At the ML-vdW-DF-cx level, zinc diarsenide in P6₃/mmc shows a formation energy of 0.04 eV per atom.
At the ML-r2SCANh level, Ba₂InTcBiO₈ in R3̄m shows a formation energy of -2.06 eV per atom.
According to ML-r2SCAN meta-GGA, CaTa₂O₅ in P2₁ has a formation energy of -3.09 eV per atom.
At the ML-r2SCAN+U level, SrNiCoF₆ in P3̄1c shows a formation energy of -2.96 eV per atom.
At the ML-r2SCAN+rVV10 level, CsAlSe2 in C2/c shows a formation energy of -1.40 eV per atom.
At the ML-DFT (PBEsol) level, Mg₁₅Te₈ in P3m1 shows a formation energy of -0.46 eV per atom.
According to ML-r2SCAN meta-GGA, Lu₃Sc₂Ni₃B₃C₄ in I4/mmm has a formation energy of -0.67 eV per atom.
At the ML-r2SCAN meta-GGA level, ScZrPt₂Ir₂ in R3m shows a formation energy of -0.98 eV per atom.
At the ML-r2SCAN meta-GGA level, Mg₁₄GaAl in Amm2 shows a formation energy of 0.01 eV per atom.
According to ML-r2SCAN+rVV10, aluminum antimonide in Pbcm has a formation energy of -0.09 eV per atom.
At the ML-r2SCAN+U level, La₃Y₂CrO₉ in P3̄m1 shows a formation energy of -3.58 eV per atom.
According to ML-r2SCAN+rVV10, NiBi₂SeS₃ in P1̄ has a formation energy of -0.38 eV per atom.
At the ML-r2SCAN meta-GGA level, MnAs₂O₆ in P6₃ shows a formation energy of -1.46 eV per atom.
According to ML-r2SCAN meta-GGA, BiScAlTe₃ in P2 has a formation energy of -0.76 eV per atom.
At the ML-HSE06 hybrid DFT level, LiPa₃SiO₇ in P6₃ shows a formation energy of -3.18 eV per atom.
At the ML-r2SCAN+rVV10 level, Sc₈As₄Se₃ in Cm shows a formation energy of -1.60 eV per atom.